formula	symmetry	case	functional	remark	result
Mg3BN3	P4/mmm	Si on B's site	an ML model of the study of a defect (r2SCAN, against HSE06's band edges)	further charges may be stable	defect formation energy at mid-gap under the most favorable growth conditions 2.97 eV
SrBaSi6Te4Se3	P-3m1	I incorporated on the Te sublattice, in the growth that favours it most	ML-r2SCAN+rVV10 with HSE06 band edges	further charges may be stable	formation energy with the Fermi level at midgap 1.17 eV
TiFeRuSi	F-43m	interstitial H, in the growth that favours it most	ML-r2SCAN with HSE06 band edges	further charges may be stable	formation energy with the Fermi level at midgap 2.20 eV
Rb3KCu2P2	Pm	interstitial H	an ML model of the study of a defect (r2SCAN, against HSE06's band edges)	further charges may be stable	defect formation energy at mid-gap under the most favorable growth conditions 1.11 eV
Sr4SbAsO	I4mm	Pt incorporated on the Sr sublattice, in the growth that favours it most	ML-r2SCAN+rVV10 with HSE06 band edges	further charges may be stable	formation energy with the Fermi level at midgap 2.41 eV
SnMgAg2SeS3	P1	Ca in an interstitial position, in the growth that favours it most	ML-r2SCAN with HSE06 band edges	further charges may be stable	formation energy with the Fermi level at midgap 2.27 eV
ordered Ba0.25Sr0.75O	Cmmm	F incorporated on the O sublattice, in the growth that favours it most	ML-r2SCAN with HSE06 band edges	further charges may be stable	formation energy with the Fermi level at midgap -1.15 eV
ordered Bi2Se1.5S1.5	Pmc2_1	S vacancy defect, in the growth that favours it most	ML-r2SCAN with HSE06 band edges	further charges may be stable	formation energy with the Fermi level at midgap 0.08 eV
Cu6BaGe2S8	Pbcm	H in an interstitial position, in the growth that favours it most	ML-r2SCAN with HSE06 band edges	further charges may be stable	formation energy with the Fermi level at midgap 1.62 eV
Al2ZnO4	Fd-3m	Li incorporated on the Zn sublattice, in the growth that favours it most	ML-r2SCAN with HSE06 band edges	further charges may be stable	formation energy with the Fermi level at midgap 0.10 eV
Si5O(NbO4)6	R-3	O vacancy, in the growth that favours it most	ML-r2SCAN with HSE06 band edges	further charges may be stable	formation energy with the Fermi level at midgap -0.47 eV
SrO	P2/m	N incorporated on the O sublattice, in the growth that favours it most	ML-r2SCAN with HSE06 band edges	further charges may be stable	formation energy with the Fermi level at midgap 1.02 eV
monoclinic cacodylic acid (C2H7AsO2)	-	Tm incorporated on the H sublattice, in the growth that favours it most	ML-r2SCAN with HSE06 band edges	further charges may be stable	formation energy with the Fermi level at midgap 4.77 eV
ReSc3Gd8O20	P2_1/c	Re self-interstitial, in the growth that favours it most	ML-r2SCAN with HSE06 band edges	further charges may be stable	formation energy with the Fermi level at midgap 0.84 eV
Al2YLuO6	Pmc2_1	Na in an interstitial position	an ML model of the study of a defect (r2SCAN, against HSE06's band edges)	further charges may be stable	defect formation energy at mid-gap under the most favorable growth conditions 4.86 eV
SiC	R3m	C self-interstitial, in the growth that favours it most	ML-r2SCAN with HSE06 band edges	further charges may be stable	formation energy with the Fermi level at midgap 6.24 eV
ordered Mg0.5Zn0.5F2	I4_1/a	H in an interstitial position, in the growth that favours it most	ML-r2SCAN with HSE06 band edges	further charges may be stable	formation energy with the Fermi level at midgap 0.64 eV
Ba4Ga2O7	P21/c	N on O's site, in the growth that favours it most	ML-r2SCAN with HSE06 band edges	further charges may be stable	formation energy with the Fermi level at midgap 1.54 eV
ordered GaAs0.25P0.75	Amm2	As-on-Ga antisite defect, in the growth that favours it most	ML-r2SCAN+rVV10 with HSE06 band edges	further charges may be stable	formation energy with the Fermi level at midgap 1.91 eV
AlGaInSb3	Imm2	Sn incorporated on the Sb sublattice, in the growth that favours it most	ML-r2SCAN+rVV10 with HSE06 band edges	further charges may be stable	formation energy with the Fermi level at midgap 0.26 eV
kesterite ZnAg2GeSe4	-	Al incorporated on the Ge sublattice, in the growth that favours it most	ML-r2SCAN with HSE06 band edges	further charges may be stable	formation energy with the Fermi level at midgap 0.27 eV
Ba2HfO4	I4/mmm	Hf on Ba's site, in the growth that favours it most	ML-r2SCAN with HSE06 band edges	further charges may be stable	formation energy with the Fermi level at midgap 0.44 eV
YVO4	I41/amd	F on O's site, in the growth that favours it most	ML-r2SCAN with HSE06 band edges	further charges may be stable	formation energy with the Fermi level at midgap -0.07 eV
Y3BiO3	C2/m	interstitial H, in the growth that favours it most	ML-r2SCAN with HSE06 band edges	further charges may be stable	formation energy with the Fermi level at midgap 0.30 eV